Learned estimates of DFT results for materials that may not exist (not simulated directly):

Task: estimate the ML-r²SCAN+U result for CaNiH6 in R-3.
Answer: hole mass 0.94 m_e

Q: What does ML-r²SCAN give for C22H32N4O4 in P-1?
A: The hole mass is 9.8 m_e.

Task: estimate the ML-HSE06 result for F_{i} in SbN2F5 in Immm (remark: further charges may be stable).
Answer: transition level above valence band (0/-1) 2.69 eV

Task: estimate the ML-r²SCAN+rVV10 result for Cs2HgSnTe4 in Fddd.
Answer: shear modulus 5.7 GPa

Q: What does ML-r²SCAN+rVV10 give for AlSb2 in P21/c (temperature: 300)?
A: The mean lattice thermal conductivity with one isotope of each element at 300 K by the Boltzmann equation in r2SCAN is 9.4 W/(m K).

Task: estimate the ML-r²SCAN result for the Zn3W2O9(001) surface in P2_1/m (from the bulk band edges).
Answer: ionization energy 7.57 eV

Task: estimate the ML-r²SCAN result for CoIr deposited on amorphous ZrO2, with 2 interfacial O atoms per nm² (remark: a learned potential made the glass).
Answer: unrelaxed work of separation 2.29 J/m²

Q: What does ML-r²SCAN give for the La8PtBi2(100) surface in C2/m?
A: The adsorption energy of CO by r2SCAN is -2.91 eV.